{"compound": "FeTh2N3", "space_group": "Immm", "system": "(100) surface", "method": "ML-RPBE", "N adsorption energy (RPBE) [eV]": -0.08}
{"compound": "orthorhombic K2Co2O5", "space_group": "#64", "method": "ML-PBEsol+U", "high-frequency dielectric constant": 4.41}